ML estimates for known or invented materials.

With ML-r2SCAN+rVV10, we obtain for non-crystalline Ta$_{22.6}$Sr$_{5.3}$Zr$_{3.4}$O$_{68.7}$ (remark: a learned potential made the glass) an E of 87 GPa. With ML-r2SCAN+rVV10, we obtain for amorphous In71P18Te11 oxide (remark: a learned potential made the glass) an E of 83 GPa.